ML-r2SCAN + spin-orbit coupling gives Sr2Al3Cd2Ge3As7 (P21) a conduction-band spin-splitting coefficient α of 0.1049 eV Å.